compound  space group  theory  result
Sr2Ca3Bi4  P21/c  ML-DFT (r2SCAN)  average lattice thermal conductivity κ_L at room temperature without isotope scattering (Boltzmann transport equation, r2SCAN) 1.07 W/(m·K)
HfSiS/1L-arsenene  -  ML-r2SCAN+rVV10  unrelaxed separation energy per unit area 0.27 J/m²